These calculated values have been blurred a little, so none is exact

| formula | symmetry | case | functional | remark | result |
|---|---|---|---|---|---|
| silicon | - | complex of Se substituting for Si and an extra Ni atom between lattice sites at nearest-neighbour separation | approximate HSE06 | - | binding energy (positive if they attract) (Fermi level at the valence band's top) 0.14 eV |
| wurtzite AlN | - | Ti in place of one Al atom paired with an Y atom occupying an Al site | approximate HSE06 | - | binding energy (positive if they attract) (Ti_Al(-1) + Y_Al(0) → Ti_Al–Y_Al(-1)) 0.59 eV |
| monoclinic ZrO2 | - | one Y atom in place of a host Zr atom as a nearest neighbour of one C atom in place of a host O atom | approximate HSE06 | - | complex binding energy, C_O(-2) + Y_Zr(-1) → C_O–Y_Zr(-3) -1.02 eV |
| bixbyite Y2O3 | - | substitutional aluminum on the yttrium sublattice next to a zirconium atom occupying an yttrium site | approximate HSE06 | - | fixed-charge binding energy (q = +2) -0.05 eV |
| quartz-type GeO2 | - | nearest-neighbor pair of N at an O site and substitutional F on the O sublattice | approximate HSE06 | F_O–N_O(0) has rearranged away from the named sites | pair binding energy at total charge 0 2.41 eV |
| alpha-quartz SiO2 | - | nearest-neighbour configuration of Hf occupying one Si site and a single Mg atom replacing Si | approximate HSE06 | the host may rearrange around Hf_Si–Mg_Si(0); the host may rearrange around Mg_Si(0) | fixed-charge binding energy for Hf_Si(0) + Mg_Si(0) → Hf_Si–Mg_Si(0) 2.15 eV |
| β-Ga2O3 | - | silicon on the gallium site beside sulfur substituting for oxygen | approximate HSE06 | - | neutral-state association energy 0.11 eV |
| wurtzite GaN | - | Be at a site normally held by Ga as a nearest neighbour of the Ge_Ga substitutional defect | approximate HSE06 | - | reaction energy gain for Be_Ga(-1) + Ge_Ga(+1) → Be_Ga–Ge_Ga(0) 1.03 eV |
| monoclinic HfO2 | - | 1NN complex of Ba occupying one Hf site with the F_O substitutional defect | approximate HSE06 | the host may rearrange around Ba_Hf–F_O(+1); the host may rearrange around Ba_Hf(0) | binding energy of the +1 complex 0.4 eV |
| sapphire (Al2O3) | - | nearest-neighbour pair of Ga on the Al sublattice and C at a site normally held by O | approximate HSE06 | - | pair binding energy at total charge -1 0.5 eV |
| zinc-blende SiGe | - | complex of B substituting for Si and the B_Si substitutional defect at nearest-neighbour separation, an ordered alloy | approximate HSE06 | B_Si–B_Si(-2) can rearrange into a lower defect; B_Si(-1) can rearrange into a lower defect | pair binding energy at total charge -2 -0.25 eV |
| 4H-SiC | P63mc | C on Si's site next to vanadium (V, which isn't a vacancy) on Si's site | approximate HSE06 | - | pair binding energy (($\mathrm{C_{Si}}$–$\mathrm{vanadium_{Si}}$)$^{×}$ formed from $\mathrm{C_{Si}}^{×}$ + $\mathrm{vanadium_{Si}}^{×}$, positive = bound) 0.56 eV |